Surrogate-model predictions

Within ML-estimated HSE06 hybrid DFT, the H–N complex (H_i–N_O) in cassiterite (SnO2) (remark: shallow levels aren't counted) is found to have a transition level below conduction band (+1/0) of 1.81 eV. The Co–Y complex (Co_i–Y_Hf) in monoclinic HfO2 in No. 14 was studied in ML-HSE06 hybrid DFT (remark: shallow levels aren't counted), where its transition level below conduction band (-1/-2) equals 0.39 eV. Within estimated HSE06 hybrid DFT, the Hf–Be complex (Hf_Al–Be_Al) in alpha-Al2O3 (remark: shallow levels aren't counted) is found to have a transition level below conduction band (+1/0) of 7.37 eV. Within surrogate HSE06 hybrid DFT, the Ni–Hf complex (Ni_Zr–Hf_Zr) in baddeleyite (ZrO2) (remark: shallow levels aren't counted) is found to have a transition level below conduction band (-2/-3) of 0.19 eV. Within ML-predicted HSE06 hybrid DFT, the P–As complex (P_Zr–As_Zr) in ordered Hf0.5Zr0.5O2 in No. 7 (ordered alloy phase) (remark: shallow levels aren't counted) is found to have a transition level below conduction band (-2/-4) of 0.74 eV. Within estimated HSE06 hybrid DFT, the Pd–Mo complex (Pd_Ge–Mo_Ge) in diamond-cubic Ge in No. 227 (remark: shallow levels aren't counted) is found to have a transition level below conduction band (0/-1) of 0.03 eV. Ga on Si's site next to interstitial O in beta-Si3N4 in P63/m was studied in ML-predicted HSE06 hybrid DFT (remark: shallow levels aren't counted), where its transition level below conduction band (+1/0) equals 5.56 eV. Ca on Mo's site next to Re on Mo's site in 2H-MoS2 in P63/mmc was studied in estimated HSE06 hybrid DFT (remark: shallow levels aren't counted), where its transition level below conduction band (0/-1) equals 1.23 eV.